Machine-learning estimates, not calculations

R-3m Ti5Al2C3(0001) on I4/mcm Zr2Ni(101) / ML-estimated r2SCAN+rVV10 / W_sep 3.59 J/m²
interface between Hf(0001) and LiGaO₂(100) (β-NaFeO2 type) / ML-estimated r2SCAN+rVV10 (remark: this method failed a lab check: a work of adhesion's change between two substrates) / W_sep 2.71 J/m²
I4/mmm Th2N2Te(102) on P-3m1 ThCu2P2(10-11) / ML-estimated r2SCAN+rVV10 / W_sep 0.96 J/m²
Pm-3m TbZn(100) on P-3m1 La2O3(0001) / ML-estimated r2SCAN+rVV10 (remark: this method failed a lab check: work of separation) / W_sep 1.43 J/m²
hexagonal Hf₅Ge₃(101̄0) on top of tetragonal Mo₂B(001) / ML-estimated r2SCAN+rVV10 / W_sep 4.66 J/m²
orthorhombic VB(001) on top of tetragonal VNi₃(112) / ML-estimated r2SCAN+rVV10 / W_sep 5.09 J/m²
cubic CdS(110) on top of tetragonal Ba₃TiS₅(001) / ML-estimated r2SCAN+rVV10 / W_sep 0.68 J/m²
Im-3m Mo(100) on Pm-3n V3Sb(100) / ML-estimated r2SCAN+rVV10 / W_sep 4.95 J/m²
R-3m Y2C(0001) on Pm-3m NdCd(110) / ML-estimated r2SCAN+rVV10 / W_sep 1.93 J/m²
monoclinic Y₂Si₂O₇(110) on top of rhombohedral NdAlO₃(101̄4) / ML-estimated r2SCAN+rVV10 / W_sep 1.89 J/m²
Sn(100) on IrO2(101) (rutile structure) / ML-estimated r2SCAN+rVV10 (remark: this method has passed no lab check, and failed one on pairs that react) / W_sep 2.09 J/m²
Cu(001) on CaWO4(112) (scheelite structure) / ML-estimated r2SCAN+rVV10 (remark: this method failed a lab check: a work of adhesion's change between two substrates) / W_sep 0.78 J/m²
La(001) on ZrSi(111) (FeB structure) / ML-estimated r2SCAN+rVV10 (remark: this method has passed no lab check, and failed one on pairs that react) / W_sep 2.25 J/m²
interface between Tl(0001) and C-terminated W₂C(110) (ζ-Fe2N type) / ML-estimated r2SCAN+rVV10 (remark: this method has passed no lab check, and failed one on pairs that react) / W_sep 1.52 J/m²
orthorhombic Ag₂SeO₄(001) on top of hexagonal ScAl₃C₃(0001) / ML-estimated r2SCAN+rVV10 / W_sep 2.52 J/m²
cubic LaS(100) on top of C15 MgCu₂(111) / ML-estimated r2SCAN+rVV10 / W_sep 1.76 J/m²
P63/mmc PtSn(10-11) on F-43m NiMnSb(100) / ML-estimated r2SCAN+rVV10 / W_sep 2.95 J/m²
cubic ScNiSb(100) on top of β-ThCl₄(001) / ML-estimated r2SCAN+rVV10 / W_sep 0.76 J/m²
I4/mcm Ba3SiO5(001) on R-3m RbHoO2(10-14) / ML-estimated r2SCAN+rVV10 / W_sep 0.95 J/m²
Pm-3m ScRh3(110) on F-43m CuBr(110) / ML-estimated r2SCAN+rVV10 (remark: this method failed a lab check: work of separation) / W_sep 1.82 J/m²
Im-3m Na(110) on I4/mmm Pr2O2Te(101) / ML-estimated r2SCAN+rVV10 (remark: this method failed a lab check: work of separation) / W_sep 0.57 J/m²
interface between Pt₃Sn(111) and NbN(110) (rock salt type) / ML-estimated r2SCAN+rVV10 (remark: this method has passed no lab check, and failed one on pairs that react) / W_sep 3.27 J/m²
I4/mmm In(110) on Fm-3m TiC(100) / ML-estimated r2SCAN+rVV10 / W_sep 1.61 J/m²
antiperovskite Ti₃AlC(100) on top of InSe(0001) (P6̄m2) / ML-estimated r2SCAN+rVV10 (remark: this method failed a lab check: work of separation) / W_sep 1.6 J/m²